Values estimated by a neural network for known or invented materials.

Within ML-r2SCAN, hexagonal V-Co-Ga compound V2Co3Ga in P-62m is found to have a second-order elastic constant C13 of 133 GPa.
triclinic Mg-Sc-Ag compound Mg3Sc2Ag10 in P-1 was studied in ML-r2SCAN, where its g(EF) equals 0.41 per eV per atom.
rhombohedral BaSr2Si4Sn2Pt3 in R-3 was studied in ML-r2SCAN, where its abs. cross section per particle volume (small sphere in water, 400–700 nm) equals 16 μm²/μm³.
rhombohedral La-Y-Cu-W compound La2YCu2W7 in R-3m was studied in ML-r2SCAN, where its interband part of Im ε(ω) at a photon energy of 3 eV equals 18.
Within ML-r2SCAN, trigonal lithium tin selenide Li4SnSe4 in P3m1 is found to have an incompressibility K of 31 GPa.
BaHfRhP2 in I-4m2 was studied in ML-r2SCAN, where its θD equals 255 K.
Within ML-r2SCAN+SOC, monoclinic C12H22IPSi in P2_1 is found to have a SOC-induced spin-splitting parameter α (conduction band) of 0.075 eV Å.
tetragonal La-Pd-Rb compound La2Pd2Rb in P4/mbm was studied in ML-r2SCAN, where its abs. cross section per particle volume (small sphere in water, 400–700 nm) equals 21 μm²/μm³.
Within ML-r2SCAN, tetragonal Y-Pd-Al compound YPd5Al2 in I4/mmm is found to have a second-order elastic constant C44 of 75 GPa.
Ir (111) in contact with MnP-structured NiGe (011) was studied in ML-r2SCAN+rVV10, where its interface distance d_int equals 1.9 Å.
orthorhombic Zn2Sn2P3N in Cmcm was studied in ML-r2SCAN, where its opaque-surface solar absorptance α_sol equals 65 %.
monoclinic ordered KMg1.5Cd1.5Br7 in Pm was studied in ML-r2SCAN+rVV10, where its predicted minimum direct energy gap equals 3.4 eV.